Predictions of a model fitted to DFT for known or invented materials (not calculations):

melt-quenched amorphous Al-B-O (cation ratio Al:B = 62:38) by ML-r2SCAN+rVV10 (remark: a learned potential made the glass) => E-modulus 111 GPa
bilayer ZnBr2 by ML-r2SCAN+rVV10 (remark: this method failed a lab check) => work of separation W_sep 0.189 J m-2
Al4SnSe7 (Pc), Sb(Sn) defect, at the chemical potential limit most favorable to the defect by ML-r2SCAN+rVV10 with HSE06 band edges (remark: further charges may be stable) => defect formation energy E^f for a mid-gap Fermi level 0.66 eV
RbBaSe3 (C2/c) by ML-r2SCAN+rVV10 => mh* 2.58 m₀
Ra6Cr3AuS12 (Cmcm) by an ML model of an optimally tuned hybrid with spin-orbit coupling => estimated band-gap energy 1.71 eV
P42/mnm SnO2(100) on Fm-3m NaCl(110), fit 3 by ML-r2SCAN+rVV10 (remark: this method failed a lab check) => W_sep 0.60 J m-2
melt-quenched amorphous tungsten lanthanum aluminum oxide (W0.52La0.3Al0.18O2.28) by ML-r²SCAN (remark: a learned potential made the glass) => ε(0) 12.5
melt-quenched amorphous tantalum tin oxide (Ta0.51Sn0.49O2.255) by ML-r²SCAN (remark: a learned potential made the glass) => ε(0) 16.1
NaTaO3–SrTi0.25Ge0.75O3 heterointerface on a (001) LaInO3 substrate by an ML model of a dielectric-dependent hybrid + SOC (remark: this method failed a lab check) => valence band discontinuity ΔEv (positive if higher in the first layer) -0.30 eV
Y2PtSe (Pmmn) by ML-r²SCAN => shear modulus 35.3 GPa
(11-2)-oriented Ti3ZrO8 surface (P-1), from the bulk band edges by ML-r²SCAN => ionization potential (IP) 7.41 eV
cubic BaF2(110) deposited on monoclinic BaBiO3(10-1) by ML-r2SCAN+rVV10 (remark: this method failed a lab check) => W_sep 0.70 J m-2
1L arsenene in contact with Cu(111) by ML-r2SCAN+rVV10 with HSE06 band edges (remark: this method failed a lab check) => Schottky barrier height for electrons 0.65 eV
melt-quenched amorphous zirconium bismuth titanium oxide (Zr0.6Bi0.31Ti0.09O1.845) by ML-r2SCAN with HSE06's shift (remark: a learned potential made the glass; this method failed a lab check) => estimated Tauc-plot optical bandgap 3.85 eV
a-Fe-Ti-Ta (29 at.% Ti and 21 at.% Ta, balance Fe) by ML-r²SCAN (remark: a learned potential made the glass) => energy of formation from the elements 0.07 eV atom⁻¹
ZrO2 (zirconium oxide) (Fm-3m), (331) face, from the bulk band edges by ML-r²SCAN => ionization potential (IP) 6.18 eV
cubic NbC(100) deposited on orthorhombic CaAg(001) by ML-r2SCAN+rVV10 (remark: this method failed a lab check) => W_sep 1.57 J m-2
K5SnP3 (P2_1/c) by ML-HSE => estimated band-gap energy 1.69 eV
K4InBi5 (P-6m2) by ML-r2SCAN+rVV10 => Drude plasma energy ħΩ_p 1.56 eV
BaHf3Zr6NiSe2O26 (P-1), temp. 300 K by ML-r²SCAN => isotopically pure lattice thermal conductivity 2.77 W/(m K)
Sr0.5Ca0.5SnO3–CaHf0.5Sn0.5O3 heterointerface on a (001) SrSn0.5Ti0.5O3 substrate by an ML model of a dielectric-dependent hybrid + SOC (remark: this method failed a lab check) => valence band discontinuity ΔEv (positive if higher in the first layer) -0.09 eV
K0.5Na0.5TaO3–SrTiO3 heterointerface on a (001) KTaO3 substrate by an ML model of a dielectric-dependent hybrid + SOC (remark: this method failed a lab check) => valence band discontinuity ΔEv (positive if higher in the first layer) -0.39 eV
hexagonal TaB2(10-11)/perovskite YScO3(100) interface by ML-r2SCAN+rVV10 with HSE06 band edges (remark: this method failed a lab check) => Schottky barrier height for electrons 2.41 eV
BaTa2O6 (Cmcm) by ML-r²SCAN => directionally averaged lattice thermal conductivity κl at room temperature for a monoisotopic composition (Peierls–Boltzmann equation, r2SCAN) 3.3 W/(m K)
YORh2 (P4/mmm) by ML-r²SCAN => Drude plasma energy ħΩ_p 4.93 eV
Fr6Si4Ge3P10Ru (P2_1/c) by ML-r2SCAN, quasi-harmonic to first order => αV/3 at room temperature (r2SCAN) 18.0 10⁻⁶/K
(20-1)-oriented Sr2Y4Mg6Ag3Rh6 surface (C2/m) by ML-r²SCAN => E_surf 0.93 J m-2
amorphous Nb37Si36Mg27 oxide by ML-r2SCAN with HSE06's shift (remark: a learned potential made the glass; this method failed a lab check) => estimated Tauc-plot optical bandgap 4.58 eV
cubic HfN(100)/cubic MnSe(100) interface by ML-r2SCAN+rVV10 with HSE06 band edges (remark: this method failed a lab check) => Schottky barrier height for electrons 0.58 eV
V2SiO6 (P4_2/mnm) by ML-HSE => estimated band-gap energy 2.48 eV
NbS2I2 (C2/m), H(i) defect by ML-HSE (remark: further charges may be stable) => ε(+1/0) − Ev 0.47 eV
Y2FeIr3P4 (R-3c) by ML-r²SCAN => Drude plasma energy ħΩ_p 2.16 eV